{"formula": "rhombohedral Mg₉Ge₂S₈", "sg": "R3m, No. 160", "case": "absolute temperature 300 K", "xc": "ML-DFT (r2SCAN)", "lattice thermal conductivity without isotope scattering [W m-1 K-1]": 7.0}
{"formula": "tetragonal ZnAl₂TiSrSe₅S₂", "sg": "P4/nbm, No. 125", "case": "absolute temperature 300 K", "xc": "ML-r²SCAN+rVV10", "lattice thermal conductivity without isotope scattering [W m-1 K-1]": 1.81}
{"formula": "monoclinic TaSbO₄", "sg": "Cc, No. 9", "case": "temperature: 300", "xc": "ML-DFT (r2SCAN)", "isotopically pure average lattice thermal conductivity at room temperature (r2SCAN, BTE) [W m-1 K-1]": 2.50}
{"formula": "orthorhombic InFeSr₂O₅", "sg": "Imma, No. 74", "case": "absolute temperature 300 K", "xc": "ML-r²SCAN+U", "lattice thermal conductivity without isotope scattering [W m-1 K-1]": 2.36}
{"formula": "tetragonal ordered Mg₀.₈Zn₀.₂Te", "sg": "I4̄, No. 82", "case": "temperature: 300", "xc": "ML-r²SCAN+rVV10", "isotopically pure average lattice thermal conductivity at room temperature (r2SCAN, BTE) [W m-1 K-1]": 11.7}
{"formula": "Na4SnAs2S6", "sg": "C2", "xc": "ML-DFT (r2SCAN)", "isotopically pure average lattice thermal conductivity at room temperature (r2SCAN, BTE) [W m-1 K-1]": 0.58}
{"formula": "monoclinic Sm₃O₄F", "sg": "P2₁/c, No. 14", "case": "absolute temperature 300 K", "xc": "ML-DFT (r2SCAN)", "lattice thermal conductivity without isotope scattering [W m-1 K-1]": 2.67}
{"formula": "tetragonal ZrCaBa₂H₂O₄", "sg": "P4/mbm, No. 127", "case": "absolute temperature 300 K", "xc": "ML-DFT (r2SCAN)", "lattice thermal conductivity without isotope scattering [W m-1 K-1]": 2.92}
{"formula": "rhombohedral ZnBi₂GeO₆", "sg": "R3, No. 146", "case": "absolute temperature 300 K", "xc": "ML-r²SCAN+U", "lattice thermal conductivity without isotope scattering [W m-1 K-1]": 2.70}
{"formula": "MgCa2IrO6", "sg": "R3", "case": "at 300 K", "xc": "ML-r²SCAN+U", "lattice thermal conductivity without isotope scattering [W m-1 K-1]": 5.3}
{"formula": "orthorhombic AlZn₃As₃", "sg": "C222₁, No. 20", "xc": "ML-DFT (r2SCAN)", "isotopically pure average lattice thermal conductivity at room temperature (r2SCAN, BTE) [W m-1 K-1]": 2.31}
{"formula": "Fr3La3Sc6Cu5O19", "sg": "P1", "case": "at 300 K", "xc": "ML-DFT (r2SCAN)", "lattice thermal conductivity without isotope scattering [W m-1 K-1]": 2.13}
{"formula": "tetragonal lithium calcium orthosilicate (Li₂CaSiO₄)", "sg": "I4̄2m, No. 121", "case": "absolute temperature 300 K", "xc": "ML-DFT (r2SCAN)", "lattice thermal conductivity without isotope scattering [W m-1 K-1]": 8.2}
{"formula": "orthorhombic UBeO₄", "sg": "Pbcn, No. 60", "case": "absolute temperature 300 K", "xc": "ML-DFT (r2SCAN)", "lattice thermal conductivity without isotope scattering [W m-1 K-1]": 7.4}
{"formula": "monoclinic ScSrAgF₆", "sg": "P2/c, No. 13", "case": "absolute temperature 300 K", "xc": "ML-r²SCAN+U", "lattice thermal conductivity without isotope scattering [W m-1 K-1]": 1.12}
{"formula": "orthorhombic uranic oxide (UO₃)", "sg": "Pnma, No. 62", "xc": "ML-r²SCAN+D4", "isotopically pure average lattice thermal conductivity at room temperature (r2SCAN, BTE) [W m-1 K-1]": 6.8}